Neural-network predictions for materials that may not exist (not simulated directly)

Calculations on Al2O3-TiO2-Ta2O5 glass (38.8 mol% Al2O3 and 16.3 mol% Ta2O5, balance TiO2) with ML-r2SCAN with HSE06's shift (remark: a learned potential made the glass; this method failed a lab check) yield a predicted optical band gap (Tauc) of 4.34 eV.